Neural-network predictions for materials that may not exist (not first-principles results).

Within ML-r2SCAN meta-GGA, the (100) surface plane of Sc4RuGa in P4/mmm is found to have a surface energy of 1.35 J/m².
ZrTaVO6 in P42nm was studied in ML-r2SCAN+U, where its mean electron effective mass equals 6.9 electron masses.
Pnma YF3(010) on F-43m CdTe(110) was studied in ML-r2SCAN+rVV10 with HSE06 band edges, where its valence offset (film less substrate) equals -5.34 eV.
Within ML-r2SCAN meta-GGA, Zr2Au6In in C2/m is found to have a resistivity at 300 K of 33.6 μΩ cm.